Estimates, from a fitted model

# ML-estimated Debye temperature [K]; ML-estimated formation enthalpy [eV/atom]; ML-estimated elastic modulus E [GPa]
Ba$_9$ZnSi$_4$O$_{18}$ 340 -3.23 97
Sc$_2$HgGa$_8$ 270 -0.39 90
Mg$_2$BRh$_3$ 400 -0.57 202
AgLi2Se2 220 -0.85 41.1
Ca2BBrO3 370 -3.04 71
DyTbP4 350 -1.18 125
TaZnVTi 300 -0.11 148
CaCdBi2 150 -0.51 47.5
LaCoPb$_2$ 190 -0.37 75
BaSi$_3$ 340 -0.35 73
LaRh 180 -0.71 57
Er3In5O12 420 -2.70 178
P63/mcm V3Sb5O 250 -0.54 103
CrAs$_2$ 430 -0.22 195
Sr4CuF10 380 -3.76 90
Mg$_3$In$_2$Ge$_3$O$_{12}$ 520 -2.36 177